- GeKO₂ (space group No. 8), O self-interstitial (Oᵢ): ML-HSE06 hybrid DFT (remark: further charges may be stable) (0/1−) thermodynamic transition level above the valence band edge 2.4 eV
- HoOBr (space group No. 166), O monovacancy (VO): ML-r²SCAN with HSE06 band edges (remark: further charges may be stable; 4f levels left out) (0/1−) thermodynamic transition level above the valence band edge 4.9 eV
- AlSb (space group No. 186), Sn on the Sb site (SnSb): ML-r²SCAN+rVV10 with HSE06 band edges (remark: further charges may be stable) (0/1−) thermodynamic transition level above the valence band edge 0.1 eV
- Ba4Nb2O9 (space group P63/m), N on O's site: ML-r²SCAN with HSE06 band edges (remark: further charges may be stable) (0/1−) thermodynamic transition level above the valence band edge 2.0 eV
- Ba₂Al₂Se₅ (space group No. 121), N on the Se site (NSe): ML-HSE06 hybrid DFT (remark: further charges may be stable) (0/1−) thermodynamic transition level above the valence band edge 0.9 eV
- C₁₁H₁₈O₄ (space group No. 4), C self-interstitial (Cᵢ): ML-r²SCAN with HSE06 band edges (remark: further charges may be stable) (0/1−) thermodynamic transition level above the valence band edge 4.4 eV
- SrY₂Si₃O₁₀ (space group No. 2), Li on the Sr site (LiSr): ML-r²SCAN with HSE06 band edges (remark: further charges may be stable) (0/1−) thermodynamic transition level above the valence band edge 1.7 eV
- Ba₂InNbO₆ (space group No. 225), C on the O site (CO): ML-r²SCAN with HSE06 band edges (remark: further charges may be stable) (0/1−) thermodynamic transition level above the valence band edge 2.8 eV
- BiIrSe (space group P213), N on Se's site: ML-r²SCAN with HSE06 band edges (remark: further charges may be stable) (0/1−) thermodynamic transition level above the valence band edge 0.7 eV
- He₃MoAs₆O₁₂ (space group No. 64), He monovacancy (VHe): ML-HSE06 hybrid DFT (remark: further charges may be stable) (0/1−) thermodynamic transition level above the valence band edge 1.0 eV
- Ba2GeSb4S10 (space group P42/mbc), Fe on Sb's site: ML-r²SCAN+rVV10 with HSE06 band edges (remark: further charges may be stable) (0/1−) thermodynamic transition level above the valence band edge 0.9 eV
- GaTaO₄ (space group No. 13), C on the O site (CO): ML-r²SCAN with HSE06 band edges (remark: further charges may be stable) (0/1−) thermodynamic transition level above the valence band edge 3.0 eV
- kappa-Al₂O₃, Mg on the Al site (MgAl): ML-HSE06 hybrid DFT (remark: further charges may be stable) (0/1−) thermodynamic transition level above the valence band edge 1.0 eV
- Sr₄Hf₂BiAuS₁₀ (space group No. 2), antisite Hf on the S sublattice (HfS): ML-DD-RSH-CAM (remark: further charges may be stable) (0/1−) thermodynamic transition level above the valence band edge 1.8 eV
- ordered In₀.₅Al₁.₅Te₃ (space group No. 144), Sb on the Te site (SbTe): ML-HSE06 hybrid DFT (remark: further charges may be stable) (0/1−) thermodynamic transition level above the valence band edge 0.5 eV
- ordered ZnTe₀.₇₅Se₀.₂₅ (space group No. 215), N on the Se site (NSe): ML-r²SCAN+rVV10 with HSE06 band edges (remark: further charges may be stable) (0/1−) thermodynamic transition level above the valence band edge 0.1 eV